| formula | symmetry | theory | Q_LSP (−ε′/ε″) at 633 nm |
|---|---|---|---|
| tetragonal NbPt9Al2 | P4/mmm | ML-r²SCAN | 0.00 |
| MgCoPd2 | P4/mmm | ML-r²SCAN | 0.44 |
| tetragonal HfPdPtZn | I-4m2 | ML-r²SCAN | 0.00 |
| rhombohedral Pd6I3ClO4 | R-3m | ML-r²SCAN | 0.01 |
| tetragonal Mg3Sc4Ti2Cu3Pt12 | P4mm | ML-r²SCAN | 0.15 |
| Ho6Ti3V3Hg3Ir2 | I4/m | ML-r²SCAN | 0.04 |
| Zr2Co2Ni | Immm | ML-r²SCAN | 0.11 |
| orthorhombic MnZn4FeSn4Ge2Rh4 | Cmcm | ML-r²SCAN | 0.06 |
| Y4ZrRh6Ge6 | Im-3m | ML-r²SCAN | 0.00 |
| cubic ScPdAuGa | F-43m | ML-r²SCAN | 1.08 |
| hexagonal BaCa7Sn8W8N8 | P-6m2 | ML-r²SCAN | 0.13 |
| rhombohedral La4Pt3 | R-3m | ML-r²SCAN | 0.67 |